Estimates, from a fitted model

# ML-estimated mean atomic volume [Å³ per atom]; ML-estimated Debye temperature [kelvin]; ML-estimated bulk modulus K [GPa]; ML-estimated room-temperature thermal conductivity [W/(m K)]; ML-estimated polycrystalline Young's modulus [GPa]
La3NOTe2 = 26.4 213 56 1.73 73
Li4Si23 = 18.27 578 90 10.7 136
Ag2H4O6PTi7 = 10.47 479 140 3.33 172
GeH3I = 20.2 137 8 2.06 12.1
Bi2CuO14S2W2 = 13.32 289 64 1.53 78
Ba2Cl2CrH10O4 = 12.59 284 28 1.39 34.8
Mg2Si0.96Ge0.04O4 = 10.09 768 140 6.9 211
CH2PbSeO3F = 12.89 227 36 0.83 36.7
C2Cl10CsLa5 = 27.9 210 36 0.94 42.1
BiH10C2I4NO2 = 16.85 157 12 0.86 15.5
B2BaS6Zr = 21.5 263 38 1.27 47.6
CeMg4PtSn = 22.5 268 66 7.9 93
O6SeSrTi = 13.12 441 100 3.30 127
Cu20NbP13Sr2 = 14.63 313 100 13.3 120
F5NRb7 = 25.0 185 23 0.71 26.3
BaSe3Si = 28.8 187 28 0.76 35.7
CPb2Sm = 23.2 158 63 11.7 60
Y5Si0.75Sb2.25 = 26.7 270 68 1.22 105
CaSiYb = 27.1 267 48 1.99 72
RbH6C5Se3N3 = 14.94 196 10 1.72 15.0
Cl2H6LiO10Re2Sr = 13.48 261 27 1.39 36.1
AuN4O12Rb = 14.38 201 15 1.41 20.3
Ag2GeSe4Sr = 25.3 176 41 0.51 39.7
AlScSi2 = 16.84 531 90 38.2 148
AuCd2Er = 21.1 196 90 29.0 86
BaO12Sb3Te2 = 14.69 311 61 2.11 92
Mn2O13Te3W = 12.71 369 90 2.25 116
Cs2F6KTl = 20.3 202 33 1.16 38.5
C19Ru5S19 = 21.6 205 12 5.6 18.1
Cr4F20Na2Sr3 = 13.55 370 53 1.37 68
Bi5O14Rb3 = 16.89 265 80 1.86 101
Nb0.42Zr0.58C = 12.07 722 250 29.3 460